- orthorhombic MgGeO3 (Cmcm), Fe incorporated on the Mg sublattice: ML-HSE (remark: further charges may be stable) (+/0) charge transition level above the VBM 2.74 eV